Surrogate-model predictions

I-42d CuInTe2(110) on I-42d AgGaTe2(110) by estimated r2SCAN+rVV10 -> work of separation 0.88 J m-2
Pm-3m TbHg(100) on P-3m1 Ho2O2Se(01-11) by estimated r2SCAN+rVV10 (remark: this method failed a lab check: work of separation) -> work of separation 2.02 J m-2
Fd-3m ZnAl2O4(100) on P4/nmm BiOCl(001) by estimated r2SCAN+rVV10 -> work of separation 0.81 J m-2
BaWO$_4$(101)–Au(111) interface by estimated r2SCAN+rVV10 (remark: this method failed a lab check: a work of adhesion's change between two substrates) -> work of separation 0.45 J m-2
zircon-type CaCrO$_4$(101) with a cubic AlAs(110) overlayer by estimated r2SCAN+rVV10 -> work of separation 1 J m-2
tetragonal Na$_2$HgO$_2$(001) with a cubic ThN(100) overlayer by estimated r2SCAN+rVV10 (remark: this method failed a lab check: work of separation) -> work of separation 2.83 J m-2
Y$_2$Si$_2$O$_7$(111)–Ag(001) interface by estimated r2SCAN+rVV10 (remark: this method failed a lab check: a work of adhesion's change between two substrates) -> work of separation 0.67 J m-2
B2 HoMg(100) with a L12 ScRh$_3$(110) overlayer by estimated r2SCAN+rVV10 -> work of separation 4.34 J m-2